Machine-learning estimates, not calculations

We ran ML-r2SCAN on Mo_C–V_C pair in the +1 charge state in 4H-SiC and found that its rate-limiting migration barrier is 5.34 eV. When Ti at a site normally held by Zr and the Mn interstitial on neighbouring sites in zircon-type ZrSiO4 is calculated with surrogate HSE06 (remark: shallow levels aren't counted), the ε(+3/+2) above the valence band maximum is 1.83 eV. We ran surrogate HSE06 on a nearest-neighbor pair of substitutional Mo on the Hf sublattice and F replacing an O atom in monoclinic HfO2 and found that its E_B (neutral) is 1.34 eV. We ran ML-HSE06 on the nearest-neighbour pair of Ti on the Ga sublattice and an extra C atom between lattice sites in wurtzite GaN (P63mc) (remark: shallow levels aren't counted) and found that its energy of the +3/+2 transition above the valence band top is 0.49 eV. We ran ML-predicted HSE06 on Ca on Sn's site next to Hf on Sn's site in rutile SnO2 (P42/mnm) and found that its pair binding energy at total charge -2 is 0.23 eV. When nitrogen at an arsenic site next to an antimony atom occupying an aluminum site in zinc-blende AlAs is calculated with ML-HSE06 (remark: shallow levels aren't counted), the thermodynamic charge transition level (+1/0) from the valence band is 0.93 eV. When C at an O site next to a Cl atom at an interstitial site in monoclinic ZrO2 is calculated with ML-HSE06, the reaction energy gain for C_O(+4) + Cl_i(+1) → C_O–Cl_i(+5) is 1.47 eV. When Mg on C's site next to interstitial N in diamond is calculated with surrogate HSE06, the neutral complex dissociation energy is 4.26 eV.